Surrogate-model predictions

- ZnO (zinc oxide) (P6<sub>3</sub>mc, #186), vacancy-mediated Fe diffusion on the Zn sublattice, wurtzite, -1 charge state: surrogate HSE migration barrier 1.23 eV
- w-aluminum nitride, Ge incorporated on the Al sublattice complexed with Mn incorporated on the Al sublattice: ML-predicted HSE binding energy (positive if they attract) (Ge_Al(+1) + Mn_Al(-1) → Ge_Al–Mn_Al(0)) 0.6 eV
- alpha-quartz SiO2 (P3221), Ca on Si's site next to interstitial F: surrogate HSE binding energy (positive if they attract) (Ca_Si(+1) + F_i(+1) → Ca_Si–F_i(+2)) 1.56 eV
- monoclinic zirconia, W incorporated on the Zr sublattice complexed with interstitial Cu: estimated HSE binding energy (positive if they attract) (W_Zr(-1) + Cu_i(-1) → W_Zr–Cu_i(-2)) 0.49 eV
- quartz-type germanium dioxide, C incorporated on the Ge sublattice complexed with interstitial Mn: ML-HSE binding energy (positive if they attract) (Fermi level at mid-gap) 1.28 eV
- Ge (germanium) (Fd-3m, #227), Ta interstitial migration, diamond-cubic, neutral: estimated r²SCAN migration barrier 1.77 eV
- Si2N2O (Cmc21), F on N's site next to interstitial Be: ML-HSE binding energy (positive if they attract) (F_N(0) + Be_i(+1) → F_N–Be_i(+1)) 2.05 eV
- GaP (gallium phosphide) (F-43m, #216), vacancy-mediated Si diffusion on the Ga sublattice, zinc-blende, -2 charge state: estimated HSE migration barrier 2.61 eV
- InP (indium phosphide) (F-43m, #216), vacancy-mediated Na diffusion on the In sublattice, zinc-blende, -5 charge state: ML-estimated r²SCAN migration barrier 1.69 eV
- 4H-SiC (P63mc), N on C's site next to Sn on C's site: ML-estimated HSE binding energy (positive if they attract) (Fermi level at mid-gap) 0.27 eV
- θ-alumina, In incorporated on the Al sublattice complexed with interstitial K: ML-predicted HSE binding energy (positive if they attract) (In_Al(0) + K_i(+1) → In_Al–K_i(+1)) 0.08 eV
- CdTe (F-43m), Ti migration by the interstitial mechanism, zinc-blende, charge 0: ML-r²SCAN migration barrier 0.9 eV
- La<sub>2</sub>O<sub>3</sub> (lanthanum oxide) (P-3m1, #164), vacancy-mediated P diffusion on the O sublattice, hexagonal, -1 charge state: surrogate HSE migration barrier 2.88 eV
- β-Ga2O3 (C2/m), Se on O's site next to interstitial Cr: ML-HSE (remark: shallow levels aren't counted) transition level below conduction band (+6/+5) 4.14 eV
- 2H-WS2 (P63/mmc), Cl on S's site next to interstitial Co: ML-predicted HSE (remark: shallow levels aren't counted) transition level above valence band (+2/+1) 0.6 eV
- cubic scandium oxide (Ia-3, #206), interstitial Cl complexed with interstitial K: estimated HSE (remark: shallow levels aren't counted) transition level above valence band (0/-2) 5.69 eV